Estimated by a model fitted to DFT

| formula | symmetry | system | functional | result |
|---|---|---|---|---|
| alpha-Al2O3 | R-3c, rhombohedral | complex of the O self-interstitial and the Cu interstitial | ML-estimated HSE06 | association energy for neutral defects (isolated defects minus complex) 4.56 eV |
| cubic Sc2O3 | Ia-3 | Sr on Sc's site next to Ti on Sc's site | ML-estimated HSE06 | association energy for (Sr_Sc-Ti_Sc)^{+} from Sr_Sc^{0} + Ti_Sc^{+} (isolated defects minus complex) 0.35 eV |
| HfO2 | Pca21, orthorhombic | complex of Hf-site Nb and Hf-site Al | ML-HSE06 | association energy for (Al_Hf-Nb_Hf)^{3-} from Al_Hf^{-} + Nb_Hf^{2-} (isolated defects minus complex) -0.1 eV |
| ZnO | - | complex of an O vacancy and Zn-site Re | ML-predicted HSE06 | association energy for (Re_Zn-V_O)^{3+} from Re_Zn^{2+} + V_O^{+} (isolated defects minus complex) -0.15 eV |
| Ge | - | complex of the Co interstitial and a substitutional Al atom | surrogate HSE06 | association energy for (Al_Ge-Co_i)^{0} from Al_Ge^{-} + Co_i^{+} (isolated defects minus complex) 0.5 eV |
| GaN | - | complex of the vanadium interstitial and Ga-site Fe | surrogate HSE06 | association energy for (Fe_Ga-vanadium_i)^{+} from Fe_Ga^{0} + vanadium_i^{+} (isolated defects minus complex) 1.3 eV |
| Si2N2O | Cmc21 | C on N's site next to Nb on Si's site | surrogate HSE06 | association energy for neutral defects (isolated defects minus complex) 2.01 eV |
| zircon-type ZrSiO4 | - | complex of Si-site Zn and Si-site Sb | ML-estimated HSE06 | association energy for (Sb_Si-Zn_Si)^{0} from Sb_Si^{+} + Zn_Si^{-} (isolated defects minus complex) 0.47 eV |
| diamond (C) | - | complex of the F interstitial and a substitutional O atom | ML-HSE06 | association energy for neutral defects (isolated defects minus complex) 5.83 eV |
| rutile TiO2 | - | complex of the Cl interstitial and Ti-site Y | ML-estimated HSE06 | association energy for Fermi level at the host's own trapped hole's level (isolated defects minus complex) 0.47 eV |
| h-BN | P63/mmc | N on B's site next to Zr on B's site | surrogate HSE06 | association energy for (N_B-Zr_B)^{2+} from N_B^{+} + Zr_B^{+} (isolated defects minus complex) -0.03 eV |
| GaSb | - | complex of a Ga vacancy and Ga-site Li | surrogate HSE06 | association energy for neutral defects (isolated defects minus complex) 0.37 eV |
| monoclinic ZrO2 | P21/c, monoclinic | complex of Zr-site Zn and Zr-site Mo | ML-estimated HSE06 | association energy for (Mo_Zr-Zn_Zr)^{3+} from Mo_Zr^{2+} + Zn_Zr^{+} (isolated defects minus complex) 0.01 eV |
| quartz-type GeO2 | - | complex of Ge-site Y and Ge-site Ti | ML-predicted HSE06 | association energy for (Ti_Ge-Y_Ge)^{2+} from Ti_Ge^{0} + Y_Ge^{2+} (isolated defects minus complex) 0.54 eV |
| MgO | - | complex of the Cu interstitial and O-site Te | ML-estimated HSE06 | association energy for Fermi level in the middle of the gap (isolated defects minus complex) 0.58 eV |
| CuAu-I ordered InGaAs2 | P-4m2 | Sr on Ga's site next to a vacancy of Ga, an ordered alloy | ML-predicted HSE06 | association energy for (Sr_Ga-V_Ga)^{-} from Sr_Ga^{0} + V_Ga^{-} (isolated defects minus complex) 0.94 eV |
| InP | - | complex of a P-on-In antisite defect and In-site Lu | ML-estimated HSE06 | association energy for neutral defects (isolated defects minus complex) 0.23 eV |
| 4H-SiC | P63mc | Cl on C's site next to N on C's site | estimated HSE06 | association energy for neutral defects (isolated defects minus complex) 1.12 eV |
| zinc-blende SiGe | F-43m | P on Si's site next to interstitial Fe, an ordered alloy | surrogate HSE06 | association energy for (P_Si-Fe_i)^{2+} from P_Si^{+} + Fe_i^{+} (isolated defects minus complex) -0.32 eV |
| AlAs | - | complex of Al-site Zr and Al-site Ti | estimated HSE06 | association energy for (Ti_Al-Zr_Al)^{+} from Ti_Al^{0} + Zr_Al^{+} (isolated defects minus complex) 0.16 eV |
| HfZrO4 | Pc, monoclinic | complex of Hf-site Sr and O-site C, alloy with ordered site occupancy | estimated HSE06 | association energy for (C_O-Sr_Hf)^{-} from C_O^{+} + Sr_Hf^{2-} (isolated defects minus complex) 0.97 eV |
| α-quartz SiO2 | - | complex of an O-on-Si antisite defect and Si-site C | ML-estimated HSE06 | association energy for Fermi level in the middle of the gap (isolated defects minus complex) 1.07 eV |
| Si | - | complex of the Ni interstitial and a substitutional P atom | ML-predicted HSE06 | association energy for neutral defects (isolated defects minus complex) -0.07 eV |
| bixbyite In2O3 | Ia-3, cubic | complex of the Cu interstitial and the C interstitial | estimated HSE06 | association energy for (C_i-Cu_i)^{5+} from C_i^{4+} + Cu_i^{+} (isolated defects minus complex) -0.97 eV |